Surrogate-model predictions

Within estimated r2SCAN, F interstitial in the -1 charge state in zinc-blende CdTe is found to have an energy barrier for diffusion (excluding formation) of 0.92 eV.
Within estimated HSE06, W atom at an interstitial site, q = 0 in ZnS (zinc-blende) is found to have a migration energy of 1.22 eV.
Zn in interstitial configuration, q = 0 in Si3N4 (P63/m) (β-phase) was studied in ML-r2SCAN, where its diffusion barrier equals 0.14 eV.
Within estimated HSE06, Pt migration by the interstitial mechanism in YF3 (Pnma) (orthorhombic, charge +4) is found to have a migration enthalpy of 2.39 eV.
Within estimated HSE06, O-site S with an adjacent O vacancy, q = +2 in Sc2O3 (Ia-3) (bixbyite) is found to have a migration barrier of 1.91 eV.
Interstitial selenium diffusion in InGaZnO4 (P2/m) (ordered crystalline, charge -2) was studied in surrogate r2SCAN, where its rate-limiting migration barrier equals 1.17 eV.
Within ML-HSE06, vacancy-assisted Cr on C sites (with V_C) carrying total charge 0 in diamond is found to have a migration enthalpy of 8.3 eV.
Within estimated r2SCAN, Cl substituting Ge and migrating via a Ge vacancy in charge state -1 in germanium is found to have a migration barrier of 1.48 eV.
The +3 state of I on O moving with a neighbouring V_O in Al2O3 (θ-phase) was studied in ML-HSE06, where its rate-limiting migration barrier equals 2.71 eV.
Within surrogate r2SCAN, P atom at an interstitial site in the -1 charge state in ZnSe (F-43m) (zinc-blende) is found to have a rate-limiting migration barrier of 0.84 eV.
The Nb_Ga–V_Ga complex, q = -1 in wurtzite GaN was studied in estimated r2SCAN, where its activation energy for migration equals 2.72 eV.
P on interstitial sites in charge state +3 in GeO2 (P3121) (α-quartz) was studied in ML-r2SCAN, where its kinetic barrier to long-range diffusion equals 1.59 eV.
Interstitial W atoms [+4] in ZrO2 (P42/nmc) (tetragonal) was studied in surrogate r2SCAN, where its activation energy for migration equals 2.31 eV.
N-site Sb with an adjacent N vacancy in TiN (Fm-3m) (rock-salt) was studied in ML-estimated r2SCAN, where its migration enthalpy equals 3.95 eV.
Interstitial Cr in the +3 charge state in bulk hexagonal BN was studied in estimated HSE06, where its long-range migration barrier equals 0.9 eV.
Ta_int with charge +1 in cuprite Cu2O was studied in surrogate r2SCAN, where its migration energy equals 0.84 eV.